crystal & symmetry & functional & maximum squared thickness-shear coupling factor [%] \\
\hline
Ga$_2$AlAsTe$_3$ & Cm & ML-r²SCAN & 0.9 \\
potassium orthovanadate & Imm2 & ML-r²SCAN & 16.7 \\
ZrOCl2 & P21 & ML-r2SCAN+rVV10 and r2SCAN & 1.0 \\
SiBaMnSnO$_6$ & P1 & ML-r2SCAN+U and HSE06 & 1.6 \\